Machine-learning estimates, not calculations

TiGa3(001) [I4/mmm] grown on Co(111) [Fm-3m]
functional: ML-predicted r2SCAN+rVV10
separation work: 4 J/m^2

P63/mmc SrCuAs(10-10) on I-42d AgGaSe2(101)
functional: ML-predicted r2SCAN+rVV10
separation work: 0.7 J/m^2

ScSe(100) [Fm-3m] grown on YI3(0001) [R-3]
functional: ML-predicted r2SCAN+rVV10
remark: this method failed a lab check: work of separation
separation work: 0.3 J/m^2

LaGa2(10-12) [P6/mmm] grown on Cu3TaTe4(110) [P-43m]
functional: ML-predicted r2SCAN+rVV10
remark: this method failed a lab check: work of separation
separation work: 1.3 J/m^2

Cr3C(010) [Pnma] grown on Ru(0001) [P63/mmc]
functional: ML-predicted r2SCAN+rVV10
separation work: 6.3 J/m^2

Re(0001) bonded to TiO2-terminated SrTiO3(001)
functional: ML-predicted r2SCAN+rVV10
remark: this method failed a lab check: a work of adhesion's change between two substrates
ideal work of separation (W_sep): 1.7 J/m^2

Al(111) [Fm-3m] grown on RuGe(100) [P213]
functional: ML-predicted r2SCAN+rVV10
remark: this method failed a lab check: work of separation
separation work: 3.1 J/m^2

SrGa4(101) [I4/mmm] grown on Ag2BaGeS4(110) [I-42m]
functional: ML-predicted r2SCAN+rVV10
remark: this method failed a lab check: work of separation
separation work: 1.5 J/m^2